Machine-learning estimates, not calculations

Formula  Theory  Remark  Work of separation W_sep [J m-2]
Mg₃NF₃(100) (Pm3̄m)/manganese telluride (101̄0) (P6₃/mmc)  surrogate r2SCAN+rVV10  -  0.37
Zr₅Ge₃(0001) (P6₃/mcm)/aluminum arsenide (111)A (F4̄3m)  surrogate r2SCAN+rVV10  this method failed a lab check: work of separation  2.56
MgPd(100) (Pm3̄m)/Ti₂GaN(101̄0) (P6₃/mmc)  surrogate r2SCAN+rVV10  -  2.11
Fd-3m LuIr2(110) on Pn-3m SiC2N4(110)  surrogate r2SCAN+rVV10  this method failed a lab check: work of separation  1.03
lithium chloride (100) (Fm3̄m)/BiGaO₃(001) (Pcca)  surrogate r2SCAN+rVV10  -  0.47
cobalt monogermanide (100) (C2/m)/copper dialuminide (101) (I4/mcm)  surrogate r2SCAN+rVV10  -  2.83
TiW(100) (Fd3̄m) [bcc (100)]/nickel fluoride (100) (P4₂/mnm)  surrogate r2SCAN+rVV10  this method failed a lab check: work of separation  1.51
copper(001) in contact with niobium disilicide (112̄1)  surrogate r2SCAN+rVV10  this method has passed no lab check, and failed one on pairs that react  3.19
tungsten mononitride (101̄0) (P6̄m2)/calcium dialuminate (100) (C2/c)  surrogate r2SCAN+rVV10  this method failed a lab check: work of separation  0.92
rhodium silicide (110) (P2₁3)/Nb₂AlC(0001) (P6₃/mmc)  surrogate r2SCAN+rVV10  -  4.37
chromium aluminum carbide (0001) (P6₃/mmc)/selenium(101̄0) (P3₁21)  surrogate r2SCAN+rVV10  this method failed a lab check: work of separation  4.16
CoPt(001) (P4/mmm)/molybdenum disilicide (101) (I4/mmm)  surrogate r2SCAN+rVV10  -  4.45